A fitted model's guesses (not simulated directly):

We ran ML-r²SCAN on the (2 2 1) facet of ZnAl3 intermetallic (Pm-3m) and found that its WF is 4.1 eV.

We ran an ML model of a dielectric-dependent hybrid with spin–orbit coupling on the Sr0.5Pb0.5Hf0.25Ge0.75O3/YAl0.75In0.25O3 heterojunction, strained to Sr0.5Pb0.5Hf0.25Ge0.75O3 (001) (remark: this method failed a lab check) and found that its valence band lineup (Sr0.5Pb0.5Hf0.25Ge0.75O3 measured from YAl0.75In0.25O3) is 0.9 eV.

When the (2 0 1) facet of ErZnAsO (P4/nmm) is calculated with ML-RPBE, the DFT (RPBE) adsorption energy for H* is 0.5 eV.

We ran ML-r2SCAN+rVV10 on Ga2TeS5 (P1) (remark: without LO-TO splitting) and found that its top zone-centre optical mode is 410 cm^-1.

We ran ML-r2SCAN+rVV10 on (TeO2)0.515(SiO2)0.454(B2O3)0.031 glass (remark: a learned potential made the glass) and found that its formation energy relative to the pure elements is -1.9 eV per atom.

We ran ML-r2SCAN+rVV10 with HSE06 band edges on I4/mmm Hf3Te2(001) on I41/a BaWO4(001) (remark: this method failed a lab check) and found that its n-type barrier height is 2.5 eV.

We ran ML-r2SCAN+rVV10 on Ta13Ge56As31 glass (at.%) (remark: a learned potential made the glass) and found that its density is 6.5 g/cm3.

We ran ML-r²SCAN on the Pb3Ni/a-SiO2 interface (remark: a learned potential made the glass; this method failed a lab check) and found that its Φm,eff is 3.9 eV.

We ran ML-r2SCAN+rVV10 with HSE06 band edges on tungsten(110)/Sn-terminated strontium stannate (010) (orthorhombic perovskite type) and found that its n-type barrier height is 0.3 eV.

When Mg2AlSc3S8 (magnesium aluminum scandium sulfide) (R-3m) is calculated with ML-r²SCAN, the effective mass of holes is 1.2 m₀.

We ran ML-RPBE on the (10-11) facet of Os3Se8 (osmium selenide) (R-3) and found that its OH adsorption energy (RPBE) is 0.5 eV.

When BaDy2Tl4Ge2Au8 (R3m) is calculated with ML-r²SCAN, the bulk modulus is 66 GPa.

We ran an ML model of a dielectric-dependent hybrid with spin–orbit coupling on the β-Al1.25In0.25Ga0.5O3/β-Al0.25In0.5Ga1.25O3 heterojunction, strained to β-Al0.25In0.25Ga1.5O3 (001) (remark: this method failed a lab check) and found that its conduction band lineup (β-Al0.25In0.5Ga1.25O3 measured from β-Al1.25In0.25Ga0.5O3) is -0.8 eV.

We ran ML-r2SCAN+rVV10 on CsMgGeS4 (P2_1/c) and found that its conduction-band effective mass is 1.6 m₀.

We ran ML-r2SCAN+rVV10 with HSE06 band edges on rhombohedral aluminum fluoride (01-12) deposited on tetragonal potassium tetrachloroplatinate (111) and found that its valence band lineup (AlF3 measured from K2PtCl4) is -6.0 eV.

We ran ML-PBEsol with spin–orbit coupling on Ga3W intermetallic (Iba2) and found that its ρ(300 K) is 39 micro-ohm cm.